| Compound | Space group | Case | Functional | Remark | Result |
|---|---|---|---|---|---|
| Li4Ge5Te9O3 | P31 | - | ML-DFT-r2SCAN | - | electronic permittivity 7.7 |
| triclinic C₁₁H₁₆ClAs₃O₆Se₂ | P-1 | - | ML-r²SCAN+rVV10 | - | estimated band gap 2.7 eV |
| β-Al₁.₅In₀.₂₅Ga₀.₂₅O₃/β-Al₀.₇₅In₀.₂₅GaO₃ (substrate: β-Al₁.₂₅Ga₀.₇₅O₃(001)) | - | - | an ML model of a dielectric-dependent hybrid+SOC | this method failed a lab check | hole barrier from the first layer into the second -0.3 eV |
| PtHf/a-HfO₂ interface | - | - | ML-DFT-r2SCAN | a learned potential made the glass | unrelaxed work of separation 3.5 J/m² |
| hexagonal BeO (10-10) on a cubic Si (110) substrate, coincidence cell 2 | - | - | ML-r²SCAN+rVV10 with HSE06 band edges | - | valence offset (film less substrate) -4.3 eV |
| orthorhombic Sr₂MgHfS₅ | Cmc2₁ | - | ML-DFT-HSE06 | - | electronic permittivity 5.2 |
| SiSn (6.25% Sn)/SiGe (6.25% Ge) (substrate: Si₀.₆₈₇₅Ge₀.₃₁₂₅(001)) | - | - | ML-HSE06+SOC | this method failed a lab check | hole barrier from the first layer into the second 0.1 eV |
| tetragonal NaYZn₂F₈ | I422 | - | ML-DFT-r2SCAN | - | estimated band gap 5.5 eV |
| monoclinic TaW₂Al₈ | C2/m | - | ML-DFT-r2SCAN | - | plasma frequency 2.4 eV |
| TiN (001) bonded to C49-type TiSi₂ (111) | - | - | ML-r²SCAN+rVV10 | this method failed a lab check | work of separation 1.5 J/m² |
| orthorhombic CaIr₂O₅ | Cmc2₁ | (110) surface plane | ML-DFT-r2SCAN | - | surface energy 1.2 J/m2 |
| tetragonal Cu₂Si₃Sn₃AsO₁₇ | I4/mcm | antimony-for-tin substitution (Sb_Sn) | ML-r²SCAN with HSE06 band edges | further charges may be stable | transition level above valence band (+1/0) 1.9 eV |
| a-Al₇₀Si₃₀ | - | - | ML-DFT-r2SCAN | a learned potential made the glass; the modulus is about 15% above a fully relaxed glass's | Young's modulus 88 GPa |
| tetragonal Ru₅Ir₄ | I4/mmm | - | an ML model of the bands' velocities (r²SCAN, with PBEsol's spin-orbit correction) | - | plasma energy in r2SCAN 7.5 eV |
| Ca2Ni6SiB | R-3m | - | ML-DFT-r2SCAN | - | estimated band gap 0.0 eV |
| monoclinic LiSr₅GdMg₅O₁₂ | P2₁/m | fluorine-for-oxygen substitution (F_O) | ML-DFT-HSE06 | further charges may be stable | transition level above valence band (+1/0) 4.8 eV |